Provenance: each value below was estimated by a machine-learned model emulating the named method, and none was calculated or measured. Some random noise has been added.

For reference, the ML-predicted r2SCAN meta-GGA solute segregation energy (energy with the dopant at its preferred interface site less that with it in the semiconductor) for gallium substituting for Si where PdTe (relaxed from COD 1538227) meets Si(111) (remark: an idealized interface) is -1.21 eV.
The interface segregation energy obtained with ML-predicted r2SCAN meta-GGA for a single aluminum interstitial at the interface between ErZn12 and SiGe(110) (remark: an idealized interface) is -2.5 eV.
The ML-predicted r2SCAN meta-GGA segregation energy for an extra niobium atom between lattice sites in the interfacial region of Cd/Si(001) (remark: an idealized interface) is -0.41 eV.
The ML-predicted r2SCAN meta-GGA data give the interfacial segregation energy (energy at the preferred interface site, taking the semiconductor interior as zero) for the Cr/SiGe(001) heterointerface hosting the titanium interstitial (remark: an idealized interface) as -2.4 eV.
If you need the segregation energy for platinum at an interstitial site at the plane of contact between Sc2Pt and Si(001) (remark: an idealized interface), ML-predicted r2SCAN meta-GGA gives -3.2 eV.
The ML-predicted r2SCAN meta-GGA result for the solute segregation energy (energy with the dopant at its preferred interface site less that with it in the semiconductor) of a single iron interstitial at the interface that Si(001) forms with Bi (remark: an idealized interface) is -0.8 eV.
The bulk-to-interface transfer energy (dopant energy at the best interface site minus that in the semiconductor) that ML-predicted r2SCAN meta-GGA assigns to the N_Si substitutional defect at the interface that SiGe(001) forms with Be (hcp) (remark: an idealized interface) is about -2.4 eV.
